Learned estimates of DFT results for possibly hypothetical materials (not first-principles results):

Q: What does ML-DFT (r2SCAN) give for Mn4YC3 [P4/mmm]?
A: The plasma frequency is 3.1 eV.